compound; symmetry; method; remark; top optical phonon [cm-1]
hexagonal ScSiB; P6̄m2; ML-r2SCAN; without LO-TO splitting; 729